ML-r²SCAN gives Sc2Zn7 (Cmcm) an ωp of 3.7 eV.

ML-HSE predicts that Cu on Mg's site in RbMgPO4·6H2O (Pmn21) (remark: further charges may be stable) has a (+/0) defect level above the top of the valence band of 0.9 eV.

ML-r²SCAN predicts that crystalline HfMoC2 on amorphous HfO2 (remark: a learned potential made the glass) has a work of separation W_sep without relaxation of 2.0 J/m².

ML-r2SCAN with hybrid band edges gives amorphous Al2Zn2O5 on monolayer WS2 (remark: a learned potential made the glass; this method failed a lab check) a CBO (barrier for electrons) of 1.1 eV.

ML-GGA-PBEsol predicts that a neutral N monovacancy (V_N) in MgTi3N4 (Pm-3m, #221) (in the nitrogen-rich limit) has an E_form of 2.9 eV.

ML-HSE06 + spin-orbit coupling predicts that the Al0.75Ga0.25As0.375Sb0.625–In0.875Ga0.125As0.125P0.875 heterointerface on a (001) GaSb substrate (remark: this method failed a lab check) has a CBO (second layer − the first layer) of -0.8 eV.

ML-r2SCAN with HSE06 band edges gives interstitial Sb (Sb_i) in ScSbO4 (Cmmm, #65) (in the growth regime where the defect forms most readily) (remark: further charges may be stable) a formation energy ΔEf with the Fermi level at the center of the bandgap of 2.4 eV.

ML-r²SCAN predicts that Mo2C/GaN(10-10) has an interfacial energy γ of 2.2 J/m².

ML-r2SCAN+U gives a (111) slab of lead(II) tungstate (Cmmm, #65) (from the bulk band edges) an E_vac − E_VBM of 6.1 eV.

ML-r2SCAN+rVV10 gives P4/nmm LaCuOSe(100) on I4/mmm Ca2ZnN2(001) (remark: this method failed a lab check) an ideal work of separation (W_sep) of 1.0 J/m².

an ML model of a learned potential predicts that non-crystalline Ga16Ge15S50Se19 has a mass density ρm of 3.2 g/cm3.

ML-r2SCAN+rVV10 with HSE06 band edges gives ZnIn2Se4(100) [I-4] covered by IrO2(110) [P42/mnm] (remark: this method failed a lab check) an electron injection barrier of 0.9 eV.

ML-r²SCAN predicts that the Y–Sb exchange defect in SbY4 (I4/m, #87) (charge: 0) has a swap energy ΔE_swap for two nearby atoms of 2.1 eV.

an ML model of a dielectric-dependent hybrid + spin-orbit coupling predicts that the PbTiO3–SrZr0.25Ti0.75O3 heterointerface on a (001) SrZrO3 substrate (remark: this method failed a lab check) has a VBO (first layer − the second layer) of 0.9 eV.

ML-r2SCAN with HSE06's shift predicts that non-crystalline Ge14P18Se34Te34 (remark: a learned potential made the glass; this method failed a lab check) has a predicted Tauc gap energy ET of 0.9 eV.

ML-r2SCAN with HSE06's shift gives non-crystalline Ge22Sn7Te71 (remark: a learned potential made the glass; this method failed a lab check) a predicted Tauc gap energy ET of 0.4 eV.

ML-r2SCAN+rVV10 with HSE06 band edges gives single-layer HfS2 on a Td-WTe2 electrode (remark: this method failed a lab check) an electron injection barrier of 0.2 eV.

ML-r2SCAN+U gives Zn8Fe2O11 (P2, #3) a hole mass of 3.2 mₑ.

ML-r2SCAN+rVV10 predicts that the (111) surface of Zr4Nb11Ge13W6C3 (C2/m) has an E_vac − EF of 4.2 eV.

ML-r2SCAN with HSE06 band edges gives LaC2/H-terminated diamond(001) (remark: this method failed a lab check) an electron injection barrier of 3.6 eV.

ML-r²SCAN predicts that the (10-14) surface of CsTlO2 (R-3m) (from the bulk band edges) has an E_vac − E_VBM of 4.1 eV.

ML-r²SCAN predicts that Zr18Si11Se4S3 (Cmmm, #65) has an ωp of 2.7 eV.

ML-r2SCAN+rVV10 predicts that CaSnO3(100) [Pnma] on a DyNiSb(110) [F-43m] substrate (remark: this method failed a lab check) has an ideal work of separation (W_sep) of 2.2 J/m².

ML-r²SCAN gives Fe3GaH (Pm-3m) a predicted bandgap energy of 0.0 eV.

ML-r2SCAN+rVV10 gives Hf2Se3Te (Immm, #71) an incompressibility of 38 GPa.

ML-RPBE predicts that the (0001) surface of MnAu3Bi4 (P3m1) has an Ead of O using RPBE of 1.4 eV.

ML-r²SCAN predicts that Ru5In2B4 (Cm, #8) has a predicted bandgap energy of 0.0 eV.

ML-HSE06, on the structure from r2SCAN predicts that Y10Hf6Ti4O35 (I-4) has an ε∞ (HSE06) of 4.3.

ML-r2SCAN+rVV10 predicts that BiH14C10S2Br2O3 (P1, #1) has a predicted bandgap energy of 2.4 eV.

ML-r2SCAN with HSE06 band edges predicts that interstitial O (O_i) in Mg5SeO4 (I4/mmm, #139) (in the growth regime where the defect forms most readily) (remark: further charges may be stable) has a formation energy ΔEf with the Fermi level at the center of the bandgap of 3.1 eV.

ML-r²SCAN gives MgPtP (P63/mmc) a ρ(300 K) of 38 μΩ·cm.

ML-r2SCAN+rVV10 predicts that Ra3Sb2O (Cmcm, #63) has a predicted bandgap energy of 0.0 eV.